Values estimated by a neural network for known or invented materials.

the interface between Al3Sc(111) and Ti-terminated CaTiO3(010) was studied in ML-r²SCAN+rVV10 with HSE06 band edges, where its n-SBH equals 0.2 eV.
Cu3La(321) surface (Pm-3m, cubic) was studied in ML-DFT (r2SCAN), where its work function Φ equals 2.8 eV.
Within ML-DFT (r2SCAN), W in Al at 900 K is found to have an intergranular segregation free energy of -0.3 eV.
Within ML-r²SCAN+rVV10, InCu3BaS4(110) surface (Ama2, orthorhombic) (from the bulk band edges) is found to have an E_vac − E_VBM of 4.5 eV.
MgSb2O6 (P321, trigonal) was studied in ML-r²SCAN+U, where its electron band mass equals 0.3 m0.
CdAg5Si (Pnnm, orthorhombic) was studied in ML-DFT (r2SCAN) (remark: without LO-TO splitting), where its highest optical phonon frequency at Γ equals 288 1/cm.
Li2NaAsS4 (I-42m, tetragonal) was studied in ML-HSEsol (remark: without LO-TO splitting), where its highest optical phonon frequency at Γ equals 443 1/cm.
In2Si2Ag3Te2P3S4 (P1, triclinic) was studied in ML-hybrid DFT (HSE06), where its estimated electronic band gap equals 1.5 eV.
Within ML-r²SCAN+rVV10, the interface between Ce(001) and Ti-terminated Ti2SnC(0001) (remark: this method failed a lab check) is found to have an ideal work of separation of 3.1 J m⁻².
The interchange of one Sb atom and one S atom in CrSb3Se3S3 (R3m, rhombohedral) (charge: 0) was studied in ML-r²SCAN+rVV10, where its close anti-site pair energy equals 1.3 eV.
Within ML-DFT (r2SCAN), InCoFe2N (P4/mmm, tetragonal) (remark: without LO-TO splitting) is found to have a highest optical phonon frequency at Γ of 579 1/cm.
Within ML-r²SCAN with HSE06 band edges, TaCr2 on GaN(000-1) (remark: this method failed a lab check) is found to have an n-SBH of 0.7 eV.
KSbO3/LaSc0.5Y0.5O3 on KTaO3(001) was studied in an ML model of a dielectric-dependent hybrid+SOC (remark: this method failed a lab check), where its valence band step from LaSc0.5Y0.5O3 to KSbO3 equals -0.4 eV.
Within ML-DFT (r2SCAN), the interface between largely disordered TiHf and amorphous HfO2, with 7 O/nm² at the interface (remark: a learned potential made the glass; this method failed a lab check) is found to have an effective work function of 3.6 eV.
Within ML-r²SCAN+rVV10, an α-BaCu2S2(100)/antifluorite K2Te(111) stack (remark: this method failed a lab check) is found to have an ideal work of separation of 0.8 J m⁻².
Within ML-r²SCAN+rVV10, Na2MgSnSe4 (I-42m) (remark: without LO-TO splitting) is found to have a highest optical phonon frequency at Γ of 291 1/cm.
AlFeLa4 (C2/c, monoclinic) was studied in ML-DFT (r2SCAN), where its intraband plasma frequency equals 1.9 eV.
Within ML-DFT (r2SCAN), Ru3Ir on amorphous HfO2 (remark: a learned potential made the glass) is found to have an unrelaxed Wad of 2.1 J m⁻².
Within ML-HSEsol, Ca2Ge (I-43m) is found to have an optical permittivity ε_opt of 13.
Within ML-r²SCAN+rVV10 on a learned potential's paths, K vacancy migration in BiKCs2 (P63/mmc, hexagonal) (ion charge: 3, path: the easiest) is found to have an activation energy for migration of 0.5 eV.
Within ML-hybrid DFT (HSE06), a N dopant on an O site in Al4La2O9 (Pbam, orthorhombic) (remark: further charges may be stable) is found to have an ε(0/−) − Ev of 2.1 eV.
Within an ML model of a learned potential, amorphous Ge9Se91 is found to have a volumetric mass density of 4.0 g/cm^3.
AlMg2AgS4 (I-42m, tetragonal) was studied in ML-DFT (r2SCAN), where its orientation-averaged linear expansion coefficient α(300 K) equals 6 ×10⁻⁶ K⁻¹.
The (10-11) surface of LaSc(AsO4)2 (P-3m1) was studied in ML-DFT (r2SCAN), where its surface energy per unit area equals 0.7 J m⁻².